Machine-learning estimates, not calculations

| formula | functional | work of interfacial separation [J/m²] |
|---|---|---|
| Si(110)/SnO(001) interface | ML-predicted r2SCAN+rVV10 | 0.89 |